These calculated values have been blurred a little, so none is exact

When a Ba atom occupying a Hf site next to a N atom occupying an O site in monoclinic HfO2 in P21/c is calculated with approximate HSE06 (remark: the host may rearrange around Ba_Hf–N_O(+3); the host may rearrange around Ba_Hf(0); the host may rearrange around N_O(+3)), the binding energy (positive if they attract) (Ba_Hf(0) + N_O(+3) → Ba_Hf–N_O(+3)) is 3.15 eV.
We ran approximate r2SCAN on interstitial B atoms in charge state +3 in wurtzite AlN and found that its energy barrier for diffusion (excluding formation) (within the (0 0 1) plane) is 1.16 eV.
We ran approximate HSE06 on P occupying one Si site paired with the O vacancy at nearest-neighbour distance in HfSiO4 in I41/amd and found that its pair binding energy (P_Si(+1) + v_O(+2) → P_Si–v_O(+3)) is -1.21 eV.
We ran approximate HSE06 on a complex of F substituting for O and Mg at an Al site in α-Al2O3 and found that its position of the +1/0 level above the VBM is 0.49 eV.